Surrogate-model predictions

trigonal ZnSiMoO6 [P-3c1] / ML-r2SCAN+U / effective mass of a hole (m*h): 2.01 mₑ
tetragonal calcium copper tin sulfide CaCuSnS2 [P4/nmm] / ML-r2SCAN meta-GGA / bulk modulus K: 59 GPa
rhombohedral Ba3UV2FeS15 [R-3c] / ML-r2SCAN+rVV10 (remark: without LO-TO splitting) / highest Γ-point phonon frequency: 506 1/cm
O3Si68W29 glass (2.690 g/cc) / ML-r2SCAN+rVV10 (remark: a learned potential made the glass) / E: 189 GPa
CaV2S6 [C2/m] / ML-r2SCAN meta-GGA / static k value: 19.7
orthorhombic potassium thallium gallium iodide K5Tl3Ga2I20 [Pnna] / ML-r2SCAN+rVV10 (remark: without LO-TO splitting) / highest Γ-point phonon frequency: 214 1/cm
tetragonal gallium tin sulfide Ga2SnS [I-42d], (110) slab, from the bulk band edges / ML-r2SCAN+rVV10 / ionisation energy: 4.90 eV
monoclinic Sm2MgGeO6 [P21/c] / ML-r2SCAN meta-GGA / optical dielectric constant calculated with r2SCAN: 4.06
orthorhombic magnesium mercury selenide MgHg2Se3 [Imm2], Cu_Hg defect / ML-r2SCAN+rVV10 with HSE06 band edges (remark: further charges may be stable) / acceptor ionization energy (0/-): 0.49 eV
GaAs–In0.0625Al0.9375As0.125P0.875 heterointerface, pseudomorphic on GaAs(001) / ML-HSE06 + spin-orbit coupling (remark: this method failed a lab check) / valence band offset of GaAs with respect to In0.0625Al0.9375As0.125P0.875: 0.83 eV
hexagonal Cu2GePbO4 [P6/m], (10-10) slab / ML-r2SCAN+U / ionisation energy: 4.95 eV
hexagonal ScGaCO [P63mc], (10-10) slab, from the bulk band edges / ML-r2SCAN meta-GGA / ionisation energy: 4.32 eV
Bi23AlGe2O40 [P1], neutral Al vacancy, Al-rich / ML-r2SCAN meta-GGA / defect formation enthalpy ΔHf: 9.76 eV
cubic VGa intermetallic [Pm-3m], (111) slab / ML-r2SCAN meta-GGA / surface energy γ: 1.52 J/m^2
orthorhombic thallium chloride TlCl [Cmcm] / ML-r2SCAN and r2SCAN+rVV10 / ε∞: 4.76
triclinic potassium thallium iron bromide KTlFe2Br8 [P-1] / ML-HSE06 hybrid DFT / ε∞: 3.54
Sr3P2 [I-42d] / ML-r2SCAN+rVV10 / conduction-band effective mass: 0.39 mₑ
rhombohedral iron lithium oxide FeLiO2 [R-3m], (01-12) slab / ML-r2SCAN+U / ionisation energy: 5.45 eV
RuAl(110) deposited on rock salt-structured KCl(001) / ML-r2SCAN+rVV10 with HSE06 band edges / electron barrier height: 2.58 eV
Ti3SiC2 [P63/mmc], Si and Ti on each other's sites, charge: 0 / ML-r2SCAN meta-GGA / total energy change on exchanging the positions of two nearby atoms: 3.72 eV
triclinic magnesium manganese vanadium oxide MgMnV4O12 [P1], La_V defect / ML-HSE06 hybrid DFT (remark: further charges may be stable) / donor level (+/0) above Ev: 0.89 eV
monoclinic YScO2(O2) [P2/m] / ML-r2SCAN meta-GGA / predicted VBM–CBM gap: 3.76 eV
Cu(001) deposited on lithiophosphate-structured Li3PO4(110) / ML-r2SCAN+rVV10 with HSE06 band edges / electron barrier height: 4.46 eV
monoclinic sodium manganese oxide Na4MnO3 [Cc], neutral V_O defect, O-rich / ML-r2SCAN+U / defect formation enthalpy ΔHf: 4.98 eV